These calculated values have been blurred a little, so none is exact.

Question: For the tetragonal GeO₂(110)/tetragonal CdSiAs₂(101) heterojunction, what is the valence-band offset (GeO₂ minus CdSiAs₂) in approximate r2SCAN+rVV10 with HSE06 band edges? Answer: -2.81 eV.
Based on approximate r2SCAN+rVV10, the ideal work of separation for the tetragonal Ca₂ZnN₂(001)/tetragonal ZrO₂(001) interface is estimated at about 0.9 J m-2.
With the approximate HSE06 + SOC functional, the change in electron Schottky barrier height for As for Si in plane 5 (site 4, with 4 Si as neighbours) at a contact of amorphous Ti0.50Si0.50 on Si, sample 14 works out to -0.7 eV.
Modelling O migration by the vacancy mechanism in Si3N4 (P63/m, β-phase, on N's site, paired with a vacancy of N, charge +2) (remark: At the highest saddle the closed shell isn't the lowest electronic state) with approximate DFT-r2SCAN, one finds that the migration barrier ΔE_m in all three dimensions (upper limit) is about 5.4 eV.
The short answer is that the approximate DFT-HSE06 (4+/5+) level's depth below the conduction band minimum for the N-Ge pair (N_O–Ge_Zr) in monoclinic O₂Zr (P2₁/c, monoclinic) (remark: Ge_Zr–N_O(+5) has rearranged away from the named sites) is 4.16 eV.
With the approximate DFT-r2SCAN functional, the E(d = 4.2 Å) − E(nearest pair) for q = -1 (lowest found) for the Ta-C pair (Ta_Hf–C_O) in ordered Hf₀.₅Zr₀.₅O₂ (Pc, monoclinic, ordered alloy) works out to about 0.9 eV.
For vacancy-assisted diffusion of substitutional W on Zr sites in rock-salt NZr (remark: The lowest form has the vacancy as far from the guest as the definition allows, so they may repel, and be kept together only by the definition), approximate DFT-r2SCAN gives the migration barrier for 3D percolation as 3.8 eV.
In approximate DFT-HSE06, the pairing energy (neutral pair from neutral constituents, positive means attraction) associated with the Nb-Mg pair (Nb_Hf–Mg_Hf) in monoclinic HfO₂ is 2.6 eV.
At the approximate r2SCAN+rVV10 level, the ideal work of separation for P63/mmc TaS2(0001) on Fm-3m VN(100) is about 1.7 J m-2.
Based on approximate DFT-HSE06, the pairing energy (Si_Sb (q = -1) + Si_Sb (q = -1) -> (Si_Sb-Si_Sb) (q = -2), positive means attraction) for the Si-Si pair (Si_Sb–Si_Sb) in zinc-blende GaSb (F4̄3m, cubic) is estimated at about 0.2 eV.
System: substitutional Se on Si site 3 (4 Ti and 1 Si neighbors) in the film of the amorphous Ti₀.₅₀Si₀.₅₀/Si contact (sample 10); functional: approximate r2SCAN (VASP, relaxed); change in electron Schottky barrier height: 0.09 eV.
The predicted migration barrier for 3D percolation for vacancy-assisted diffusion of substitutional Ge on Co sites in hcp Co, using approximate DFT-r2SCAN, is 0.67 eV.
Question: For La hopping between interstitial positions in diamond-cubic C (charge state +3) (remark: In r2SCAN, with 2 unpaired electrons, a form that isn't compact lies up to 1.6 eV below the one that the barrier counts from), what is the migration barrier for 3D percolation in approximate DFT-r2SCAN? Answer: about 3.0 eV.
In the approximate r2SCAN with HSE06 band edges description of the Er₅Si₃/Si(001) interface, with Mo segregation (remark: this method failed its lab check; 4f levels left out), the E_F − E_v at the interface is about 0.6 eV.
